Estimated by a model fitted to DFT

Calculations on a Li$_{\mathrm{i}}$-N$_{\mathrm{i}}$ pair in m-hafnium oxide with ML-predicted DFT-HSE06 yield a pairing energy (positive = bound) for Li$_{\mathrm{i}}^{+}$ + N$_{\mathrm{i}}^{-}$ ⇌ (Li$_{\mathrm{i}}$–N$_{\mathrm{i}}$)$^{0}$ of 0.64 eV. Calculations on a B$_{\mathrm{C}}$-V$_{\mathrm{C}}$ pair in diamond (carbon) with ML-predicted DFT-HSE06 yield a pairing energy (positive = bound) for B$_{\mathrm{C}}^{-}$ + V$_{\mathrm{C}}^{2-}$ ⇌ (B$_{\mathrm{C}}$–V$_{\mathrm{C}}$)$^{3-}$ of 1.3 eV.